Estimated by a model fitted to DFT

## Li (110) bonded to Li₃PO₄ (010)
ML-r²SCAN+rVV10 results
remark: this method failed a lab check: a work of adhesion's change between two substrates
interface separation energy: 0.67 J m-2

## cubic Nb₃Pt (111) on cubic V₃Sn (111)
ML-r²SCAN+rVV10 results
work of separation per unit area: 5.15 J m-2

## cubic ScS (100) on pyrochlore Bi₂Ir₂O₇ (111)
ML-r²SCAN+rVV10 results
work of separation per unit area: 3.12 J m-2

## orthorhombic GeSe (100) on chalcopyrite AgGaTe₂ (110)
ML-r²SCAN+rVV10 results
work of separation per unit area: 0.31 J m-2

## cubic SrSe (100) on tetragonal AlInAs₂ (100) [zincblende (110)]
ML-r²SCAN+rVV10 results
work of separation per unit area: 0.41 J m-2

## Au(111) on Mg-ended MgB2(0001) (aluminium diboride structure)
ML-r²SCAN+rVV10 results
remark: this method has passed no lab check, and failed one on pairs that react
interface separation energy: 3.03 J m-2

## cubic Cu₃Au (100) on face-centered cubic Pd (110)
ML-r²SCAN+rVV10 results
work of separation per unit area: 4 J m-2

## Sr (001) bonded to PdCoO₂ (01−11)
ML-r²SCAN+rVV10 results
remark: this method has passed no lab check, and failed one on pairs that react
interface separation energy: 2.84 J m-2

## monoclinic TaAs₂ (10-1) on NaCl-type TbN (100)
ML-r²SCAN+rVV10 results
remark: this method failed a lab check: work of separation
work of separation per unit area: 1.04 J m-2

## trigonal IrGe₄ (0001) on hexagonal Sc₂O₂S (0001)
ML-r²SCAN+rVV10 results
remark: this method failed a lab check: work of separation
work of separation per unit area: 0.87 J m-2

## α-Co₂Si (001) on orthorhombic WP₂ (010)
ML-r²SCAN+rVV10 results
work of separation per unit area: 3.27 J m-2

## P4/mmm FePt(001) on Pmmn Cu3Ge(001)
ML-r²SCAN+rVV10 results
work of separation per unit area: 3.52 J m-2

## orthorhombic V₂MoO₈ (010) on tetragonal Th₂N₂Te (101)
ML-r²SCAN+rVV10 results
work of separation per unit area: 1.9 J m-2

## cubic KBr (110) on cubic GaN (110)
ML-r²SCAN+rVV10 results
work of separation per unit area: 0.7 J m-2

## tetragonal VNi₃ (112) on orthorhombic NiSi (001)
ML-r²SCAN+rVV10 results
work of separation per unit area: 4.1 J m-2

## monoclinic CoGe (001) on cubic Si (111)
ML-r²SCAN+rVV10 results
remark: this method failed a lab check: work of separation
work of separation per unit area: 3.37 J m-2